Calculated results with some random noise added

With approximate HSE06, we obtain for the Zr–Hf complex (ZrAl–HfAl) in α-aluminum(III) oxide a complex binding energy (Hf_Al[+1] + Zr_Al[0] → (Hf_Al-Zr_Al)[+1], positive if bound) of 0.55 eV.
Calculations on the H–F complex (H_i–F_O) in antiferrodistortive strontium titanium trioxide with approximate HSE06 (remark: sensitive to the host's soft mode; the perfect host can distort, which the reference lacks) yield a complex binding energy (F_O[+1] + H_i[+1] → (F_O-H_i)[+2], positive if bound) of -0.01 eV.